Q: What does ML-r2SCAN + SOC give for the bismuth tin scandium sulfide BiSnScS$_4$ (P2$_1$)?
A: The energy separation of the spin-split conduction bands is 95.4 meV.

Q: What does ML-r2SCAN + SOC give for ZrP2 (P21/c)?
A: The energy separation of the spin-split conduction bands is 0.0 meV.